Approximate values: calculated results with some random noise added.

At the approximate HSE06 level, the binding energy (positive if they attract) (between neutral defects) for nitrogen replacing carbon paired with beryllium replacing silicon (N_{C}–Be_{Si}) in 4H-silicon carbide is about 3.59 eV.
Estimated binding energy (positive if they attract) (between neutral defects) for nitrogen replacing arsenic paired with indium replacing gallium (N_{As}–In_{Ga}) in gallium arsenide (approximate HSE06): about 0.1 eV.
Density functional theory with approximate HSE06 puts the binding energy (positive if they attract) (between neutral defects) for silicon replacing aluminum paired with silicon replacing aluminum (Si_{Al}–Si_{Al}) in aluminum nitride at about 1.01 eV.
In the case of zinc replacing tin paired with aluminum replacing tin (Zn_{Sn}–Al_{Sn}) in cassiterite (tin dioxide) (remark: the host may rearrange around Al_Sn–Zn_Sn(0)), the binding energy (positive if they attract) (between neutral defects) from approximate HSE06 is 1.54 eV.
